Machine-learning estimates, not calculations

compound & method & remark & work of separation W_sep [J m-2] \\
\hline
Fdd2 PtF4(110) on P6_3/mmc Al5C3N(0001) & ML-r2SCAN+rVV10 & - & 1.73 \\
Fm-3m Pb(100) on Pm-3m KMgF3(100) & ML-r2SCAN+rVV10 & this method failed a lab check: work of separation & 0.29 \\
Be(0001)/layered boron nitride-structured BN(0001) interface & ML-r2SCAN+rVV10 & this method failed its lab check & 0.31 \\
Pm-3m VTc(110) on I4/mmm K2UO4(001) & ML-r2SCAN+rVV10 & this method failed a lab check: work of separation & 1.03 \\
Fm-3m Pd(100) on P-6m2 GaSe(0001) & ML-r2SCAN+rVV10 & this method failed a lab check: work of separation & 1.14 \\
P4/mbm V3B2(110) on Pm-3m LiTl(110) & ML-r2SCAN+rVV10 & - & 2.63 \\
P3_121 IrGe4(0001) on P6/mmm NbB2(0001) & ML-r2SCAN+rVV10 & - & 4.2 \\
P4_2/mnm RuIn3(101) on Fd-3m Si(111) & ML-r2SCAN+rVV10 & - & 2.2 \\
Fm-3m NaBr(100) on C2/m Ga4GeO8(20-1) & ML-r2SCAN+rVV10 & - & 0.25 \\
Cmcm Hf3AlN(001) on Pnma Co2Si(101) & ML-r2SCAN+rVV10 & - & 4.5 \\
P6_3/mmc Ti3AlC2(0001) on Fm-3m NbC(100) & ML-r2SCAN+rVV10 & - & 3.88 \\
Pbam Ti9Se2(100) on Pnma LaBO3(101) & ML-r2SCAN+rVV10 & this method failed a lab check: work of separation & 1.34 \\
Pm-3m Ba3SnO(110) on Fm-3m Au(111) & ML-r2SCAN+rVV10 & - & 1.31 \\
R-3m RbNdO2(10-14) on Fm-3m PbSe(110) & ML-r2SCAN+rVV10 & - & 0.58 \\
P6_3/mmc Mg(10-11) on P6_3/mmc Ti3Al(10-10) & ML-r2SCAN+rVV10 & - & 2.48 \\
F-43m NiMnSb(110) on P-6m2 MoP(0001) & ML-r2SCAN+rVV10 & - & 3.6 \\
R-3m Bi(0001) on Pnma GeSe(100) & ML-r2SCAN+rVV10 & this method failed a lab check: work of separation & 0.39 \\
Au(001)/C-terminated W2C(110) interface & ML-r2SCAN+rVV10 & this method has passed no lab check, and failed one on pairs that react & 2.55 \\
Pm-3m CoAl(110) on I4_1/amd Mg2NF(001) & ML-r2SCAN+rVV10 & this method failed a lab check: work of separation & 1.37 \\
Pmmn RuB2(001) on P2/c YTaO4(010) & ML-r2SCAN+rVV10 & this method failed a lab check: work of separation & 1.23 \\
P6_3/mmc Ru(0001) on P6_3/mcm Hf5Si3(0001) & ML-r2SCAN+rVV10 & - & 4.51 \\
Fm-3m PbS(100) on Fd-3m ZnFe2O4(100) & ML-r2SCAN+rVV10 & - & 1.2 \\
Fm-3m Cu(111) on Ccce AuSn4(010) & ML-r2SCAN+rVV10 & - & 1.9 \\
Fm-3m TbTe(100) on P-4m2 InGaP2(100) [zincblende (110)] & ML-r2SCAN+rVV10 & this method failed a lab check: work of separation & 0.89 \\